Estimated by a model fitted to DFT

Hf0.5Zr0.5O2 in hafnia's polar orthorhombic form, with Hf and Zr in alternate (001) planes, P_O-F_i pair / ML-HSE06 / binding energy in the neutral charge state: 2.9 eV
theta-Al2O3 (C2/m), 1NN complex of Sn occupying one Al site with an extra Ni atom between lattice sites / surrogate HSE06 / binding energy of the neutral pair: 0.76 eV
crystalline InGaZnO4, with Ga and Zn ordered in rows, interstitial F immediately neighbouring a single P atom replacing Ga / ML-estimated HSE06 / binding energy (positive if they attract) (P_Ga(+2) + F_i(0) → P_Ga–F_i(+2)): 0.13 eV
polar orthorhombic HfO2, complex of Be on the Hf site and a Be atom occupying a Hf site / ML-HSE06 / energy gain upon Be_Hf(0) + Be_Hf(0) → Be_Hf–Be_Hf(0): 2.23 eV
wurtzite AlN, C atom occupying a N site paired with a Sn atom occupying an Al site / ML-estimated HSE06 / charge-conserving binding energy for C_N(0) + Sn_Al(+1) → C_N–Sn_Al(+1): 0.63 eV
α-quartz SiO2 (P3221), nearest-neighbor pair of interstitial O and an extra, interstitial Cu atom / estimated HSE06 / binding energy, neutral complex from neutral partners: 4.77 eV
diamond-cubic Ge, Cl on Ge's site next to In on Ge's site / ML-estimated HSE06 / energy released by the reaction Cl_Ge(+1) + In_Ge(-1) → Cl_Ge–In_Ge(0): 1.29 eV
zinc-blende SiGe, boron atom occupying a germanium site next to phosphorus in place of one silicon atom, an ordered alloy / ML-HSE06 / binding energy for B_Ge(-1) + P_Si(+1) → B_Ge–P_Si(0): 0.23 eV
wurtzite ZnO, La on Zn's site next to a vacancy of Zn / surrogate HSE06 / binding energy (positive if they attract) (La_Zn(+1) + v_Zn(-1) → La_Zn–v_Zn(0)): 1.17 eV
silicon, complex of As in place of one Si atom and a Cr interstitial / estimated HSE06 / complex binding energy with E_F at the valence band's top: -0.41 eV
β-Si3N4, La on Si's site next to P on Si's site / estimated HSE06 / binding energy (attraction positive) for La_Si(-1) + P_Si(+1) → La_Si–P_Si(0): 1.08 eV